Surrogate-model predictions

A complex of antisite Hf on the O sublattice and Be substituting for Hf in monoclinic hafnium(IV) oxide was studied in surrogate HSE, where its binding energy Eb for Fermi level at the conduction band minimum (> 0 is attractive) equals 1.05 eV. A complex of O substituting for N and Hf substituting for Ga in wurtzite gallium mononitride (space group P6₃mc) was studied in surrogate HSE, where its binding energy Eb for (Hf_Ga–O_N)•• formed from Hf_Ga• + O_N• (> 0 is attractive) equals -0.52 eV. Within ML-predicted HSE, Ag on Si's site next to interstitial Fe in alpha-quartz SiO2 (space group P3221) is found to have a binding energy Eb for neutral pair from neutral constituents (> 0 is attractive) of 5.83 eV. Within ML-HSE, a complex of Nb substituting for Al and As substituting for N in wurtzite aluminium nitride is found to have a binding energy Eb for neutral pair from neutral constituents (> 0 is attractive) of 0.72 eV. A complex of the H interstitial and Sc substituting for Ge in zinc-blende Si₀.₅Ge₀.₅ (space group F4̄3m) (ordered mixed crystal) was studied in ML-estimated HSE, where its binding energy Eb for (Sc_Ge–Hᵢ)′′ formed from Sc_Ge′ + Hᵢ′ (> 0 is attractive) equals -0.09 eV. Within estimated HSE, a complex of Y substituting for Ga and Na substituting for Ga in zinc-blende gallium monoarsenide is found to have a binding energy Eb for neutral pair from neutral constituents (> 0 is attractive) of 0.15 eV. Within estimated HSE, a complex of Sn substituting for B and Cl substituting for N in hexagonal boron nitride is found to have a binding energy Eb for (Cl_N–Sn_B)′ formed from Cl_N× + Sn_B′ (> 0 is attractive) of 1.98 eV. Within ML-estimated HSE, a complex of interstitial O and Zn substituting for La in hexagonal lanthanum sesquioxide is found to have a binding energy Eb for (Zn_La–Oᵢ)•• formed from Zn_La× + Oᵢ•• (> 0 is attractive) of 0.68 eV. Within estimated HSE, a complex of the Co interstitial and an O vacancy in α-aluminum(III) oxide is found to have a binding energy Eb for (V_O–Coᵢ)••••• formed from V_O•• + Coᵢ••• (> 0 is attractive) of -1.79 eV. Al on In's site next to interstitial Li in bixbyite In2O3 (space group Ia-3) was studied in ML-estimated HSE, where its binding energy Eb for neutral pair from neutral constituents (> 0 is attractive) equals 0.2 eV. Within surrogate HSE, the F–vacancy pair in diamond-cubic germanium (space group Fd3̄m) is found to have a binding energy Eb for Fermi level at the valence band maximum (> 0 is attractive) of 2.77 eV. A complex of the K interstitial and a substitutional Zn dopant in c-elemental silicon was studied in ML-predicted HSE, where its binding energy Eb for (Zn_Si–Kᵢ)× formed from Zn_Si′ + Kᵢ• (> 0 is attractive) equals 0.79 eV. A complex of antisite O on the In sublattice and B substituting for In in indium gallium zinc oxide (space group P2/m) (ordered mixed crystal) was studied in ML-HSE, where its binding energy Eb for (B_In–O_In)• formed from B_In× + O_In• (> 0 is attractive) equals 0.82 eV. A complex of Ge substituting for C and Be substituting for Si in 3C-carborundum was studied in surrogate HSE, where its binding energy Eb for Fermi level in the middle of the gap (> 0 is attractive) equals 1.35 eV. A complex of the N interstitial and Ag substituting for Zr in monoclinic zirconium(IV) oxide was studied in ML-predicted HSE, where its binding energy Eb for Fermi level in the middle of the gap (> 0 is attractive) equals 1.63 eV. Cd on Sn's site next to interstitial F in rutile SnO2 (space group P42/mnm) was studied in estimated HSE, where its binding energy Eb for (Cd_Sn–Fᵢ)• formed from Cd_Sn• + Fᵢ× (> 0 is attractive) equals 0.72 eV. Within surrogate HSE, a complex of the Li interstitial and a substitutional P dopant in diamond (carbon) is found to have a binding energy Eb for (P_C–Liᵢ)•• formed from P_C• + Liᵢ• (> 0 is attractive) of -1.1 eV. Within estimated HSE, a complex of Be substituting for Hf and Al substituting for Hf in ordered Hf₀.₅Zr₀.₅O₂ (space group Pc) (ordered mixed crystal) is found to have a binding energy Eb for (Al_Hf–Be_Hf)• formed from Al_Hf× + Be_Hf• (> 0 is attractive) of 1.35 eV. A complex of S substituting for O and Nb substituting for Ti in anatase titanium(IV) oxide (space group I4₁/amd) was studied in ML-predicted HSE, where its binding energy Eb for (Nb_Ti–S_O)••••• formed from Nb_Ti• + S_O•••• (> 0 is attractive) equals -0.42 eV. A complex of Si substituting for Ge and Cl substituting for O in α-quartz germanium(IV) oxide was studied in estimated HSE, where its binding energy Eb for neutral pair from neutral constituents (> 0 is attractive) equals -0.19 eV.